Rough figures, taken from calculations and perturbed at random.

The short answer is that the approximate r2SCAN+rVV10 with HSE06 band edges hole barrier from the lower sheet into the upper for a MoSi₂N₄/GeSe van der Waals heterostructure (remark: this method failed a lab check: barrier for holes) is about 0.93 eV.
The approximate HSE06 + spin-orbit coupling data give the shift of the electron barrier for the in-film Sn-on-Si substitution with 8 Ti and 2 Si neighbours at the a-Ti₀.₅₀Si₀.₅₀-on-Si contact (site 22, wide sample 4) as about 0.06 eV.
Evaluating the upper bound on the migration barrier (in all three dimensions) for platinum interstitial migration in O₂Zr (P2₁/c, No. 14, monoclinic, charge state 0) (remark: The lowest form's or the saddle's largest moves, in the smaller cell and then in HSE06, add up to over 0.8 Å, so HSE06's value is less sure) with approximate DFT (r2SCAN) gives about 3.3 eV.
The electron barrier from the first layer into the second that approximate dielectric-dependent hybrid + spin-orbit coupling assigns to the interface of BiScO₃ with PbTiO₃ grown on PbTiO₃(001) (remark: this method failed a lab check: barrier for electrons) is about -1.35 eV.
In the case of aluminum at the boron position (Al_B) in h-BN (P6₃/mmc, No. 194) (remark: some electrons of Al_B(-2) may be the host's own), the transition level above valence band (0/-2) from approximate PBE0 is about 5.49 eV.
Density functional theory with approximate r2SCAN+rVV10 with HSE06 band edges puts the electron barrier from the lower sheet into the upper for a BiI₃/PtSTe van der Waals heterostructure at -1.01 eV.
As for germanium at the aluminum position (Ge_Al) in corundum (Al₂O₃) (remark: some electrons of Ge_Al(-3) may be the host's own), the transition level above valence band (-1/-3) with approximate hybrid DFT (HSE06) comes out at 7.9 eV.
